crystal; space group; functional; remark; highest Γ-point phonon frequency [cm^-1]
RhTaO4; I4_1/amd; ML-r²SCANh; without LO-TO splitting; 844
CdBi2SnO6; R3; ML-r2SCAN meta-GGA; without LO-TO splitting; 620
RuSnS; Pmn2_1; ML-r2SCAN meta-GGA; without LO-TO splitting; 395
Mg4Zn5S9; P4/mnc; ML-r²SCAN+rVV10; without LO-TO splitting; 409
BaGeSe3; C2/m; ML-r²SCAN+rVV10; without LO-TO splitting; 319
MgRb2H4; I4/mmm; ML-r2SCAN meta-GGA; without LO-TO splitting; 1144
PtZn2O4; P4_322; ML-r2SCAN meta-GGA; without LO-TO splitting; 658
CsScMo2O8 (cesium scandium double molybdate); P-1; ML-r2SCAN meta-GGA; without LO-TO splitting; 967
Ca2Sn (dicalcium stannide); Fm-3m; ML-r2SCAN meta-GGA; without LO-TO splitting; 172
ZnBeUNd2S7; P2_12_12_1; ML-r²SCAN+rVV10; without LO-TO splitting; 536
KZr2(VO4)3; R-3c; ML-r2SCAN meta-GGA; without LO-TO splitting; 1019
Ba4OI6; P4_2/nmc; ML-r²SCAN+rVV10; without LO-TO splitting; 303